Task: estimate the ML-DFT (r2SCAN) result for AgAlNi8Ta (I41/amd, #141).
Answer: bare plasma frequency ωpl 2.87 eV

Q: What does ML-DFT (r2SCAN) give for the (112) surface of Au6Mg5 (Cm)?
A: The surface energy is 0.92 J/m^2.

Q: What does ML-r2SCAN+rVV10 give for strontium monoselenide (Cmcm, #63)?
A: The me* is 0.43 m_0.

Q: What does ML-DFT (r2SCAN) give for Tc4P2C4O7 (Pnma)?
A: The estimated band-gap energy is 0.98 eV.

Q: What does ML-DFT (r2SCAN) give for sodium cyanide (Cmcm, #63)?
A: The estimated band-gap energy is 3.39 eV.

Task: estimate the ML-r2SCAN+rVV10 result for Ag3As7Au5BiHo6Sr2 (P-6m2, #187).
Answer: bulk modulus K 84 GPa

Task: estimate the ML model of a dielectric-dependent hybrid + spin-orbit coupling result for the interface of β-Ga2O3 with β-Ga0.5Al1.5O3 on β-In0.25Ga1.75O3(001) (remark: this method failed a lab check).
Answer: ΔEc (β-Al1.5Ga0.5O3 relative to β-Ga2O3) 1.21 eV

Q: What does ML-DFT (r2SCAN) give for ordered Ca5Mg2Al0.5Ga0.5 (R-3m, #166)?
A: The bare plasma frequency ωpl is 2.33 eV.

Q: What does ML-hybrid DFT (HSE06) give for the (010) surface of Cs2Te2 (Pbam) (from the bulk band edges)?
A: The VBM depth below vacuum is 3.05 eV.

Q: What does an ML model of the bands' velocities (r2SCAN, with PBEsol's spin-orbit correction) give for Fe2Sb5SnTe8 (P4/mmm, #123)?
A: The unscreened plasma frequency ωp from the r²SCAN functional is 2.82 eV.

Q: What does ML-hybrid DFT (HSE06) give for CsO12Re4 (C2/m, #12)?
A: The estimated band-gap energy is 0.00 eV.

Q: What does ML-r2SCAN+rVV10 with HSE06 band edges give for Sc(0001) bonded to Y2Si2O7(110)?
A: The n-type barrier height is 1.39 eV.

Task: estimate the ML-DFT (r2SCAN) result for neutral V_Ba in barium zinc tungstate (P-3m1, #164) (under barium-rich conditions).
Answer: formation energy 9.61 eV

Task: estimate the ML-r2SCAN+rVV10 result for amorphous Ge38Ga16Sb12Se34 (remark: a learned potential made the glass).
Answer: E_form -0.15 eV atom⁻¹

Task: estimate the ML-r2SCAN+rVV10 result for GeS3Si (P-1, #2) (at 300 kelvin).
Answer: isotopically pure lattice thermal conductivity 2.27 W m-1 K-1

Task: estimate the ML-r2SCAN+U and HSE06 result for As3O12PTi4 (P2, #3).
Answer: εs 10.5